Estimated by a model fitted to DFT

At the ML-estimated HSE level, a nearest-neighbor C_i–Be_Al pair in α-aluminium oxide shows a binding energy (positive means attraction) for Be_Al^- + C_i^- ⇌ (Be_Al–C_i)^2- of 0.07 eV. According to estimated HSE, Be on B's site next to interstitial F in cubic BAs (space group F-43m) has a binding energy (positive means attraction) for Fermi level at the valence band maximum of 1.06 eV. At the ML-predicted HSE level, a nearest-neighbor Mn_i–Bi_Si pair in Si (elemental silicon) (remark: shallow levels aren't counted) shows a (2+/+) charge transition level below the CBM of 0.51 eV. At the ML-HSE level, Sn on Ga's site next to interstitial Be in β-Ga2O3 (space group C2/m) shows a binding energy (positive means attraction) for Fermi level at the host's own trapped hole's level of -0.77 eV. At the ML-predicted r²SCAN level, Hf migration by the interstitial mechanism in ZrO2 (space group P42/nmc) (tetragonal, charge +2) shows a migration barrier of 2.18 eV. At the ML-estimated HSE level, Si on Te's site next to interstitial Co in zinc-blende CdTe (space group F-43m) shows a binding energy (positive means attraction) for neutral pair from neutral constituents of 1.96 eV. At the ML-estimated r²SCAN level, migration of the chromium interstitial in garnet Y3Al5O12 (q=+2) shows a migration barrier of 0.93 eV. At the ML-HSE level, a nearest-neighbor Fe_i–Y_Hf pair in baddeleyite-type hafnium dioxide (remark: shallow levels aren't counted) shows a (2+/+) charge transition level above the VBM of 2.1 eV. According to surrogate HSE, migration of the sulfur interstitial in cuprite dicopper oxide (q=0) has a migration barrier of 0.62 eV. At the estimated HSE level, Ca on La's site next to Ti on Al's site in rhombohedral LaAlO3 (space group R-3c) (remark: shallow levels aren't counted) shows a (+/0) charge transition level above the VBM of 0.12 eV. According to surrogate HSE, a nearest-neighbor Hf_In–As_In pair in InP (indium(III) phosphide) has a binding energy (positive means attraction) for As_In^2+ + Hf_In^+ ⇌ (As_In–Hf_In)^3+ of -0.52 eV. According to ML-predicted HSE, a nearest-neighbor W_Zn–W_Zn pair in monoclinic InGaZnO4 (indium gallium zinc oxide) (space group P2/m, no. 10) (modeled as an ordered alloy) has a binding energy (positive means attraction) for neutral pair from neutral constituents of 0.29 eV. According to ML-predicted r²SCAN, I migration by the interstitial mechanism in SiO2 (space group P3221) (α-quartz, charge +3) has a migration barrier of 0.9 eV. At the ML-estimated HSE level, a nearest-neighbor K_i–S_C pair in cubic C (carbon) (space group Fd-3m, no. 227) shows a binding energy (positive means attraction) for S_C^- + K_i^+ + e⁻ ⇌ (S_C–K_i)^- of 2.9 eV. At the ML-HSE level, Zr on Zn's site next to a vacancy of Zn in wurtzite ZnO (space group P63mc) shows a binding energy (positive means attraction) for Zr_Zn^2+ + V_Zn^2- ⇌ (Zr_Zn–V_Zn)^0 of 2.24 eV. According to ML-predicted HSE, Sn on C's site next to interstitial O in 4H-SiC (space group P63mc) has a binding energy (positive means attraction) for Sn_C^0 + O_i^0 ⇌ (Sn_C–O_i)^0 of 0.35 eV. According to ML-HSE, Ag on B's site next to Cl on N's site in BN (space group F-43m) (remark: shallow levels aren't counted) has a (0/-) charge transition level above the VBM of 5.55 eV. According to ML-predicted HSE, Ge on La's site next to Mo on La's site in hexagonal La2O3 (space group P-3m1) has a binding energy (positive means attraction) for Ge_La^+ + Mo_La^3+ ⇌ (Ge_La–Mo_La)^4+ of 0.39 eV. According to surrogate HSE, a nearest-neighbor Ta_Al–Ga_Al pair in AlN (aluminium nitride) (remark: shallow levels aren't counted) has a (0/-) charge transition level above the VBM of 5.37 eV. At the estimated HSE level, In on Ga's site next to a vacancy of N in wurtzite GaN (space group P63mc) (remark: shallow levels aren't counted) shows a (2+/+) charge transition level above the VBM of 0.21 eV. At the ML-HSE level, a nearest-neighbor Cu_i–F_As pair in AlAs (aluminium arsenide) shows a binding energy (positive means attraction) for F_As^2+ + Cu_i^+ ⇌ (F_As–Cu_i)^3+ of -0.39 eV. At the ML-HSE level, P on O's site next to interstitial N in cubic Y2O3 (space group Ia-3) (remark: shallow levels aren't counted) shows a (3+/2+) charge transition level above the VBM of 2.22 eV. According to surrogate HSE, Ta on Si's site next to Ta on Si's site in β-Si3N4 (space group P63/m) has a binding energy (positive means attraction) for Ta_Si^+ + Ta_Si^+ ⇌ (Ta_Si–Ta_Si)^2+ of -0.39 eV. According to surrogate HSE, a nearest-neighbor Cu_i–V_Zr pair in monoclinic HfZrO4 (hafnium zirconate) (space group Pc, no. 7) (modeled as an ordered alloy) has a binding energy (positive means attraction) for V_Zr^4- + Cu_i^+ ⇌ (V_Zr–Cu_i)^3- of 2.54 eV. At the surrogate r²SCAN level, vanadium migration by the interstitial mechanism in Ge (space group Fd-3m) (diamond-cubic, charge 0) shows a migration barrier of 0.96 eV. At the surrogate HSE level, a nearest-neighbor Se_O–Mn_Hf pair in zircon-type hafnium orthosilicate (remark: shallow levels aren't counted) shows a (2+/+) charge transition level below the CBM of 5.91 eV. At the surrogate HSE level, a nearest-neighbor Mg_Sn–La_Sn pair in cassiterite (stannic oxide) (remark: shallow levels aren't counted) shows a (0/-) charge transition level above the VBM of 1.19 eV. According to ML-estimated HSE, a nearest-neighbor Ta_Zn–Mg_Zn pair in zinc-blende ZnS (space group F-43m, no. 216) (remark: shallow levels aren't counted) has a (0/-) charge transition level above the VBM of 3.09 eV. At the surrogate HSE level, a nearest-neighbor P_Sc–Cl_O pair in bixbyite scandium(III) oxide (remark: shallow levels aren't counted) shows a (3+/+) charge transition level above the VBM of 3.54 eV. At the ML-predicted HSE level, Zr on Ga's site next to a vacancy of P in zinc-blende GaP (space group F-43m) shows a binding energy (positive means attraction) for Zr_Ga^0 + V_P^- ⇌ (Zr_Ga–V_P)^- of 1.68 eV. At the surrogate HSE level, a nearest-neighbor V_O–Zr_Mg pair in MgO (magnesia) shows a binding energy (positive means attraction) for neutral pair from neutral constituents of 0.9 eV. According to ML-estimated HSE, a nearest-neighbor O_As–K_Ga pair in GaAs (gallium(III) arsenide) has a binding energy (positive means attraction) for K_Ga^- + O_As^+ ⇌ (K_Ga–O_As)^0 of 2.04 eV.